Estimates, from a fitted model

Columns: ML-estimated highest Raman-active frequency [cm⁻¹]; ML-estimated Debye temperature [K]; ML-estimated α_L [10⁻⁶/K]; ML-estimated shear modulus G [GPa]; ML-estimated thermal conductivity [W/(m K)]
Rb2AgBiCl6 (rubidium silver bismuth chloride) = 280 164 24 8.8 0.433
Mo3As2 (space group R-3m) = 320 399 9 94 13.7
Mo0.83Ge1.17Se4 (space group P63/mmc) = 360 217 12 20.7 3.44
KC2O = 2100 284 28 10.4 3.29
CuTe2Cl0.7F0.3 = 270 175 16 14.0 1.00
rhombohedral Mg2InSb0.9As0.1O6 (space group R3) = 730 551 8 85 6.8
CsH3S8SiTi2 = 1600 237 20 13.0 1.06
orthorhombic Ag3PS3 (space group P2_12_12_1) = 510 158 17 9.2 0.345